# ML estimates for materials that may not exist (not calculations)

When Rh₂CuAs in Fm-3m, No. 225 is calculated with ML-DFT (r2SCAN), the shear modulus is 43.8 GPa.

When Ni₂HoCu₂CoO₇ in Pmmm, No. 47 is calculated with ML-r²SCAN+U, the shear modulus is 72 GPa.

We ran ML-DFT (r2SCAN) on Y₄Rh₃Cu in P4/mmm, No. 123 and found that its shear modulus is 35.4 GPa.

When Ca₃IrC₄ in C2/m, No. 12 is calculated with ML-DFT (r2SCAN), the shear modulus is 31.7 GPa.

We ran ML-DFT (r2SCAN) on CsY(SO₄)₂ in Imm2, No. 44 and found that its shear modulus is 22.6 GPa.

When Ca2CoO2Br2 in I4/mmm is calculated with ML-r²SCAN+U+rVV10, the shear modulus is 31.5 GPa.

When Mg2Ir3In in P2/m is calculated with ML-DFT (r2SCAN), the shear modulus is 84 GPa.

We ran ML-DFT (r2SCAN) on YScFe₂Ge₂C in Cm, No. 8 and found that its shear modulus is 67 GPa.